Output of a DFT surrogate for possibly hypothetical materials (not calculations)

With ML-HSE06, we obtain for glassy Sb₁₅As₇Te₇₈ (remark: a learned potential made the glass) an estimated gap without tail states of 1.1 eV. With ML-HSE06, we obtain for glassy Si₁₆Ga₁₄Te₇₀ (remark: a learned potential made the glass) an estimated gap without tail states of 1.5 eV. With ML-HSE06, we obtain for glassy 25.8Y₂O₃–46.5SrO–27.7SiO₂ (mol%) (remark: a learned potential made the glass) an estimated gap with tail states of 4.9 eV. With ML-HSE06, we obtain for glassy Ge₃₅Sb₁₁S₅₄ (remark: a learned potential made the glass) an estimated gap without tail states of 2.2 eV. Calculations on amorphous Si72Ta28 oxynitride with 37% N with ML-HSE06 (remark: a learned potential made the glass) yield an estimated gap with tail states of 3.3 eV. With ML-r²SCAN+D3, we obtain for glassy Si₁₅As₉Te₆₀Se₁₆ (remark: a learned potential made the glass) an estimated gap without tail states of 1.2 eV. Calculations on glassy Sb₁₉Ge₁₆As₆Se₅₉ with ML-HSE06 (remark: a learned potential made the glass) yield an estimated gap without tail states of 2.1 eV. Calculations on melt-quenched amorphous As₃₄Ga₆₆ with ML-r²SCAN+D3 (remark: a learned potential made the glass) yield an estimated gap without tail states of 1.6 eV. With ML-HSE06, we obtain for glassy 76.5TiO₂–23.5Al₂O₃ (mol%) (remark: a learned potential made the glass) an estimated gap with tail states of 4.0 eV. With ML-HSE06, we obtain for amorphous Si62Al29Sc9 oxynitride with 11% N (remark: a learned potential made the glass) an estimated gap with tail states of 4.8 eV. With ML-HSE06, we obtain for amorphous As28Sb33S39 (remark: a learned potential made the glass) an estimated gap without tail states of 1.8 eV. Calculations on glassy As₃₃Si₂₀Se₄₇ with ML-HSE06 (remark: a learned potential made the glass) yield an estimated gap without tail states of 2.4 eV. Calculations on amorphous As20Te20Se60 with ML-r²SCAN+D3 (remark: a learned potential made the glass) yield an estimated gap without tail states of 1.4 eV. With ML-r2SCAN, we obtain for glassy 70.1SiO₂–20.8Ta₂O₅–9.1Al₂O₃ (mol%) (remark: a learned potential made the glass) an estimated gap with tail states of 3.8 eV. Calculations on glassy Te₀.₄₇Al₀.₄₇Ta₀.₀₆O₁.₀₉₃N₀.₄₆₈ with ML-r2SCAN (remark: a learned potential made the glass) yield an estimated gap with tail states of 2.1 eV. Calculations on glassy 88SiO₂–4.7Al₂O₃–3.1MgO–4.2TiO₂ (mol%) with ML-HSE06 (remark: a learned potential made the glass) yield an estimated gap with tail states of 5.0 eV.